Surrogate-model predictions

Compound	Method	Interface separation energy [J/m^2]
P$\bar{4}$2$_1$c Pd$_4$S(110) on top of Fm$\bar{3}$m Ir(100)	ML-r²SCAN+rVV10	4.58
Pm$\bar{3}$m CsPbF$_3$(100) on top of F$\bar{4}$3m BAs(100)	ML-r²SCAN+rVV10	0.49